A machine-learned model estimated all of the following values to approximate the stated functional; they are not calculations or measurements. Some random noise has been added.

Q: What is the ML-estimated r2SCAN dopant segregation energy for one Au atom in an interstitial position at the interface between Nb6C5 and Si(111) (remark: an idealized interface)? A: about -3.2 eV.
Applied to the Ti_i defect sitting between the YAs (rock salt) film and the Si(001) surface (remark: an idealized interface), ML-estimated r2SCAN gives the dopant segregation energy (positive if the dopant prefers the semiconductor interior to every interface site) as about -0.9 eV.
What does ML-estimated r2SCAN give for the best-site segregation energy of substitutional S at the buried interface of PdGe-covered Si(001) (remark: an idealized interface)? about -2.05 eV.
With ML-estimated r2SCAN, the segregation energy (minimum dopant energy over interface sites minus its energy within the semiconductor) for a single Mn interstitial placed at the Ir (fcc)-on-SiGe(110) interface (remark: an idealized interface) is -1.5 eV.
The predicted minimum segregation energy (interface minus semiconductor interior, at the most favourable site) for one Zr atom in an interstitial position at an interface site in the amorphous Al0.8Y0.2O1.5/Ge(001) stack (remark: an idealized interface; a learned potential made the glass), using ML-estimated r2SCAN, is -3.34 eV.
The predicted segregation energy (final minus initial energy as the dopant leaves the semiconductor interior for the best interface site) for one vanadium atom in an interstitial position placed at the amorphous Ti0.8B0.2O1.63N0.18-on-SiGe(001) interface (remark: an idealized interface; a learned potential made the glass), using ML-estimated r2SCAN, is -2.4 eV.
The ML-estimated r2SCAN data give the energy of segregation (dopant at the optimal interface site minus dopant in the semiconductor) for the TiAl2/Ge(001) interface with the Zn_Ge substitutional defect (remark: an idealized interface) as -1.60 eV.
Q: What is the ML-estimated r2SCAN interface segregation energy (lowest-energy interface site minus semiconductor bulk site) for the Au3Zn/Si(111) interface with O at an interstitial site (remark: an idealized interface)? A: 0.02 eV.
Question: For substitutional Ge at the boundary between Si(110) and a film of LaIr2 (remark: an idealized interface), what is the interface segregation energy (referenced to the dopant inside the semiconductor, negative if the best interface site attracts it) in ML-estimated r2SCAN? Answer: about -0.09 eV.
Note on the PtSi/Ge(111) interface with a single As atom replacing Ge (remark: an idealized interface): bulk-to-interface transfer energy (dopant energy at the best interface site minus that in the semiconductor) with ML-estimated r2SCAN is -0.77 eV.
ML-estimated r2SCAN predicts the minimum segregation energy (interface minus semiconductor interior, at the most favourable site) for an interstitial Zr atom sitting between the YPb2 (relaxed from COD 1523371) film and the Si(001) surface (remark: an idealized interface) to be -1.38 eV.
If you need the segregation energy (best interface site versus semiconductor bulk, negative values favour pile-up) for the LaCu2/Si(111) heterointerface hosting an extra Ti atom between lattice sites (remark: an idealized interface), ML-estimated r2SCAN gives -0.52 eV.
With ML-estimated r2SCAN, the segregation energy (negative when the best interface site is more stable than a site inside the semiconductor) for a single Zr interstitial at the Si(111) face beneath a layer of Zr5Ge3 (remark: an idealized interface) is -2.03 eV.
The table lists the ML-estimated r2SCAN best-site segregation energy for Sn substituting for Si at the plane of contact between Ti2In5 and Si(111) (remark: an idealized interface) as -0.4 eV.
The ML-estimated r2SCAN number for the segregation energy (energy change on moving the dopant from inside the semiconductor to its most stable interface site) of the W_i defect in the interfacial region of VGe2/SiGe(110) (remark: an idealized interface) is about -2.55 eV.
If ML-estimated r2SCAN is used for an interstitial Nb atom at the plane of contact between RhSb and Si(001) (remark: an idealized interface), the resulting segregation energy (final minus initial energy as the dopant leaves the semiconductor interior for the best interface site) is -2.62 eV.
For interstitial Co at the interface that Ge(110) forms with TaPd2 (remark: an idealized interface), the interfacial dopant segregation energy at the ML-estimated r2SCAN level of theory is about -2.1 eV.
